# A fitted model's guesses for known or invented materials (not simulated directly)

[ML-r2SCAN+rVV10 with HSE06 band edges] P-3m1 MgCl2(0001) on Immm CsO(011): valence band offset ΔEv (positive if lower in CsO) = -5.81 eV
[ML-r2SCAN meta-GGA] (100) Na3SbTe4 surface (space group P-42_1c): IP = 5.52 eV
[ML-r2SCAN+rVV10] TiMn2Te6 (space group C2/m): formation energy from the elements = -0.52 eV/atom
[ML-HSE06 hybrid DFT] AgGaS2 (space group I-42d), S vacancy (remark: further charges may be stable): E(-/0) - E_VBM = 1.88 eV
[ML-r2SCAN with HSE06 band edges] film of Rh2P on InGaP2(110) (remark: this method failed a lab check): electron Schottky barrier = 0.77 eV
[ML-HSE06 + spin-orbit coupling] interface of AlPSb (Sb content 68.75%) with InGaAs (In content 25%) (substrate: GaAs(001)) (remark: this method failed a lab check): valence band offset ΔEv (positive if lower in In0.25Ga0.75As) = 0.28 eV
[ML-r2SCAN meta-GGA] rhenium (Re) (space group Im-3m), isolated Te solute atom: solution energy relative to the elemental solute = 2.44 eV
[ML-r2SCAN+rVV10] film of fcc Ag(111) on rhombohedral RbLaSe2(0001), lattice match 2 (remark: this method failed a lab check): work of separation = 0.25 J m⁻²
[ML-r2SCAN meta-GGA] Mg2PbO4 (space group P4_122): formation energy from the elements = -2.12 eV/atom
[ML-r2SCAN+rVV10] Sr-terminated SrHfO3(010) (orthorhombic perovskite type)–Pb(001) interface (remark: this method failed a lab check): work of separation = 0.49 J m⁻²
[ML-r2SCAN+rVV10 with HSE06 band edges] cubic KMgF3(100) deposited on cubic SiC2N4(110): valence band offset ΔEv (positive if lower in SiC2N4) = -1.83 eV
[ML-r2SCAN meta-GGA] (11-23) Cu17Lu2 surface (space group R-3m): specific surface energy = 1.63 J m⁻²
[ML-r2SCAN+rVV10] film of cubic LiBr(110) on TiO2(100) (P4_2/mnm) (remark: this method failed a lab check): work of separation = 0.50 J m⁻²
[ML-r2SCAN+rVV10] Y2Ac4Ge6O21 (space group P2_12_12_1): elastic shear modulus = 44.9 GPa
[ML-r2SCAN meta-GGA] InTi3N3 (space group P63/mmc): bulk modulus B0 = 197 GPa
[ML-r2SCAN meta-GGA] Ni4Ba2SbAs3 (space group P-4m2): ωp = 3.70 eV